These notes report only estimates from a machine-learned model of what the named methods would give, not calculations or measurements. Some random noise has been added.

According to ML-estimated HSE06, the defect-pair binding energy for one Co atom in an interstitial position with Mo substituting for Ge as its nearest neighbour in germanium (remark: all defects neutral) equals 1.7 eV.
Turning to Bi at a site normally held by Ge placed at the Tl-on-Ge(001) interface (remark: an idealized interface), the ML-estimated r2SCAN dopant segregation energy (positive if the dopant prefers the semiconductor interior to every interface site) amounts to -1.6 eV.
Next is Cd on the In sublattice in the first coordination shell of a vacant In site in InGaAs2 (P-4m2), where ML-estimated HSE06 puts the binding energy (separated minus paired, all defects neutral) at 0.5 eV.
Method: ML-estimated HSE06; property: neutral-pair binding energy (positive when the pair is more stable than its separate neutral parts); structure: a defect pair in silicon with substitutional As next to the Ag interstitial; value: 0.39 eV.
The neutral binding energy (referenced to the two isolated neutral defects, positive if pairing is favoured) obtained with ML-estimated HSE06 for the nearest-neighbour pair of one Cu atom in place of a host Si atom and N at a site normally held by Ge in SiGe, ordered as zinc blende (the real alloy is random) is 2.2 eV.
Evaluating the minimum segregation energy (interface minus semiconductor interior, at the most favourable site) for an extra Mo atom between lattice sites at the Mo/Si(110) interface (remark: an idealized interface) with ML-estimated r2SCAN gives -3.2 eV.
Turning to Ta(110) in contact with CaF2(111) (fluorite structure) across an interface containing S at an areal density of 14.2 nm^-2 (remark: not checked against measurements), the ML-estimated r2SCAN work of adhesion (energy per area to part the interface into relaxed surfaces, leaving the impurity where the energy is lower) amounts to 0.0 J/m2.
What does ML-estimated HSE06 give for the binding energy (neutral pair relative to its separate neutral parts, positive if bound) of hexagonal La2O3 with the Y-on-La substitution sitting right next to Cu occupying one La site? 0.4 eV.
